hexagonal CaTe2Ga3 (20-21) (P6/mmm) by ML-DFT-r2SCAN => surface energy per unit area 0.3 J/m2
cubic ScGa6O8 (111) (Fm-3m) by ML-DFT-r2SCAN => surface energy per unit area 0.4 J/m2